* Y2NiRuO6 in P21/c: ML-r2SCAN+U shifted to the HSE06 gap refractive index n (λ = 589 nm) 2.56